Task: estimate the ML-r²SCAN result for Pt3Sr on amorphous HfO2 with 7 O/nm² between them (remark: a learned potential made the glass).
Answer: unrelaxed interfacial separation energy per unit area 2.9 J m⁻²

Q: What does ML-r²SCAN give for crystalline Zn3Pd on amorphous HfSiO4 with 7 O/nm² between them (remark: a learned potential made the glass)?
A: The unrelaxed interfacial separation energy per unit area is 2.4 J m⁻².

Q: What does ML-r²SCAN give for a-SiO₂ with a Cd₃Ni metal gate (remark: a learned potential made the glass)?
A: The unrelaxed interfacial separation energy per unit area is 0.1 J m⁻².

Task: estimate the ML-r²SCAN result for a-Al₂O₃ with a MgSi metal gate (remark: a learned potential made the glass).
Answer: unrelaxed interfacial separation energy per unit area 2.0 J m⁻²

Q: What does ML-r²SCAN give for a-HfO₂ with a crystalline Co metal gate (remark: a learned potential made the glass)?
A: The unrelaxed interfacial separation energy per unit area is 1.7 J m⁻².

Task: estimate the ML-r²SCAN result for a-SiO₂ with a ScY metal gate (remark: a learned potential made the glass).
Answer: unrelaxed interfacial separation energy per unit area 3.9 J m⁻²

Task: estimate the ML-r²SCAN result for Al3Ta on amorphous Al2O3 with 7 O/nm² between them (remark: a learned potential made the glass).
Answer: unrelaxed interfacial separation energy per unit area 2.2 J m⁻²

Q: What does ML-r²SCAN give for a-HfO₂ with a Pt₃Cr metal gate (remark: a learned potential made the glass)?
A: The unrelaxed interfacial separation energy per unit area is 2.1 J m⁻².

Task: estimate the ML-r²SCAN result for a-Al₂O₃ with an In₃W metal gate (remark: a learned potential made the glass).
Answer: unrelaxed interfacial separation energy per unit area 0.5 J m⁻²

Q: What does ML-r²SCAN give for a-Al₂O₃ with a Si₃Fe metal gate (remark: a learned potential made the glass)?
A: The unrelaxed interfacial separation energy per unit area is 1.3 J m⁻².

Task: estimate the ML-r²SCAN result for a-Al₂O₃ with a crystalline Rh₃GaN₄ metal gate (remark: a learned potential made the glass).
Answer: unrelaxed interfacial separation energy per unit area 1.4 J m⁻²

Task: estimate the ML-r²SCAN result for HfTi on amorphous HfO2 (remark: a learned potential made the glass).
Answer: unrelaxed interfacial separation energy per unit area 4.1 J m⁻²